Machine-learning estimates, not calculations

| compound | theory | remark | work of separation [J/m²] |
|---|---|---|---|
| HgIn(10-14) on TaN(10-11) [P-6m2] | ML-estimated r²SCAN+rVV10 | - | 2.72 |
| Ir2P(111) on GdNbO4(110) | ML-estimated r²SCAN+rVV10 | this method failed a lab check: work of separation | 1.09 |
| TiRe(111) on GaP(111)B | ML-estimated r²SCAN+rVV10 | this method failed a lab check: work of separation | 4.35 |
| Ti2C(110) on CoCr2O4(110) | ML-estimated r²SCAN+rVV10 | this method failed a lab check: work of separation | 5.03 |
| IrSi(101) on Ta(100) | ML-estimated r²SCAN+rVV10 | - | 4.59 |
| PtF4(010) on SrMnO3(111) | ML-estimated r²SCAN+rVV10 | - | 2.27 |
| PrHg(110) on SrHg(110) | ML-estimated r²SCAN+rVV10 | - | 1.63 |
| Pnma YCuS2(100) on I4/mcm RbN3(001) | ML-estimated r²SCAN+rVV10 | - | 0.81 |
| VNi3(101) on CrB(111) | ML-estimated r²SCAN+rVV10 | - | 5.01 |
| K2Se3(100) on InAs(110) | ML-estimated r²SCAN+rVV10 | - | 0.63 |
| Fm-3m Pt(111) on Pm-3m TbMg(111) | ML-estimated r²SCAN+rVV10 | - | 4.27 |
| Ti5Si4(001) on HfIr3(111) | ML-estimated r²SCAN+rVV10 | - | 4.52 |
| Pm-3m YbIn(100) on Pm-3m LaZn(111) | ML-estimated r²SCAN+rVV10 | - | 2.2 |
| CrB4(101) on SrTiO3(100) | ML-estimated r²SCAN+rVV10 | this method failed a lab check: work of separation | 1.72 |
| MgAg(110) on ZrMo2O8(11-1) | ML-estimated r²SCAN+rVV10 | this method failed a lab check: work of separation | 1.37 |
| Pm-3m ScPt3(100) on P-3m1 La2O3(0001) | ML-estimated r²SCAN+rVV10 | this method failed a lab check: work of separation | 1.48 |
| F-43m CdS(100) on P63/mmc YCuO2(11-20) | ML-estimated r²SCAN+rVV10 | - | 1.04 |
| Cr3C2(001) on Cu2O(110) | ML-estimated r²SCAN+rVV10 | this method failed a lab check: work of separation | 2.72 |
| Pd2B(101) on Cu(111) | ML-estimated r²SCAN+rVV10 | - | 2.94 |
| Ag2F(10-10) on Ag3AsS3(11-20) | ML-estimated r²SCAN+rVV10 | this method failed a lab check: work of separation | 0.91 |
| MnPt(110) on ScRh3(110) | ML-estimated r²SCAN+rVV10 | - | 4.21 |
| Li3Sb(111) on Rb2S(111) | ML-estimated r²SCAN+rVV10 | - | 0.47 |
| Pt5Se4(001) on ZrSe3(001) | ML-estimated r²SCAN+rVV10 | this method failed a lab check: work of separation | 0.57 |
| P-3m1 ZrSe2(0001) on F-43m CdTe(110) | ML-estimated r²SCAN+rVV10 | - | 0.21 |
| Ti2Se(010) on Nb4O5(201) | ML-estimated r²SCAN+rVV10 | - | 2.51 |
| Cmcm Pd3Te2(010) on P-4m2 Ga2AsP(100) [zincblende (110)] | ML-estimated r²SCAN+rVV10 | this method failed a lab check: work of separation | 1.03 |
| RhSi(111) on SrZnO2(100) | ML-estimated r²SCAN+rVV10 | this method failed a lab check: work of separation | 1.48 |
| Pd3Sn(110) on cubic La2O3(110) | ML-estimated r²SCAN+rVV10 | this method failed a lab check: work of separation | 1.55 |
| Re(0001) on Ba3P2O8(0001) | ML-estimated r²SCAN+rVV10 | this method failed a lab check: work of separation | 0.61 |
| I4/mmm Mn3Ga(001) on Fm-3m Au(111) | ML-estimated r²SCAN+rVV10 | - | 3.27 |
| Cr3C2(001) on Pd(110) | ML-estimated r²SCAN+rVV10 | - | 4.42 |
| TiSb2(112) on BaSb2O6(11-20) | ML-estimated r²SCAN+rVV10 | this method failed a lab check: work of separation | 2.53 |